rhombohedral RbDyS<sub>2</sub> (10-14)/orthorhombic CaB<sub>2</sub>O<sub>4</sub> (101) heterojunction / ML-r²SCAN+rVV10 with HSE06 band edges (remark: 4f levels left out) / band offset VBM(RbDyS<sub>2</sub>) − VBM(CaB<sub>2</sub>O<sub>4</sub>) 2.73 eV
Pnma YCuS2(100) on I-42d CuInTe2(001) / ML-r²SCAN+rVV10 with HSE06 band edges / band offset VBM(YCuS<sub>2</sub>) − VBM(CuInTe<sub>2</sub>) -1.05 eV
P42/mnm MnO2(110) on R-3c InF3(01-12) / ML-r²SCAN+rVV10 with HSE06 band edges / band offset VBM(MnO<sub>2</sub>) − VBM(InF<sub>3</sub>) 2.63 eV
Pna21 BiInO3(010) on I41/a SrAu2O4(100) / ML-r²SCAN+rVV10 with HSE06 band edges / band offset VBM(BiInO<sub>3</sub>) − VBM(SrAu<sub>2</sub>O<sub>4</sub>) 0.05 eV
cubic LiF (100)/hexagonal Ca<sub>5</sub>P<sub>3</sub>O<sub>12</sub>F (0001) heterojunction / ML-r²SCAN+rVV10 with HSE06 band edges / band offset VBM(LiF) − VBM(Ca<sub>5</sub>P<sub>3</sub>O<sub>12</sub>F) -2.16 eV
orthorhombic SrCO<sub>3</sub> (001)/cubic K<sub>2</sub>SnCl<sub>6</sub> (110) heterojunction / ML-r²SCAN+rVV10 with HSE06 band edges / band offset VBM(SrCO<sub>3</sub>) − VBM(K<sub>2</sub>SnCl<sub>6</sub>) 1.95 eV
Pna21 MgGeN2(100) on R-3m KLaO2(0001) / ML-r²SCAN+rVV10 with HSE06 band edges / band offset VBM(MgGeN<sub>2</sub>) − VBM(KLaO<sub>2</sub>) -2.10 eV
tetragonal CaHI (001)/cubic LiAlSi (110) heterojunction, coincidence cell 2 / ML-r²SCAN+rVV10 with HSE06 band edges / band offset VBM(CaHI) − VBM(LiAlSi) -2.76 eV